Surrogate-model predictions

ML-estimated HSE06 predicts that C on O's site next to Na on Hf's site in monoclinic HfO2 has a binding energy (positive if they attract) (C_O(+4) + Na_Hf(-3) → C_O–Na_Hf(+1)) of 4.01 eV.
ML-estimated HSE06 gives one Se atom in place of a host Si atom next to P at a site normally held by C in 4H-SiC an energy released by the reaction P_C(+1) + Se_Si(+1) → P_C–Se_Si(+2) of -0.16 eV.
surrogate HSE06 predicts that the La_In-Cu_i pair in bixbyite In2O3 has a binding energy (positive if they attract) (La_In(0) + Cu_i(+1) → La_In–Cu_i(+1)) of 0.22 eV.
estimated HSE06 gives the Zr-on-Si substitution next to one Nb atom in place of a host Si atom in alpha-quartz SiO2 [P3221] a complex binding energy, Nb_Si(-1) + Zr_Si(0) → Nb_Si–Zr_Si(-1) of 0.62 eV.
ML-estimated HSE06 predicts that Fe on Al's site next to Li on Al's site in alpha-Al2O3 [R-3c] has a binding energy (positive if they attract) (Fe_Al(+1) + Li_Al(+1) → Fe_Al–Li_Al(+2)) of 0.37 eV.